Surrogate-model predictions for possibly hypothetical materials (not calculations).

ML-r2SCAN+rVV10 run on Ta2O5-Y2O3-Sc2O3-P2O5 glass (molar ratio 44:26:16:14) (remark: a learned potential made the glass) finished: modulus of elasticity = 95 GPa
ML-r2SCAN run on amorphous Fe73B20C7 (remark: a learned potential made the glass; the modulus is about 15% above a fully relaxed glass's) finished: modulus of elasticity = 188 GPa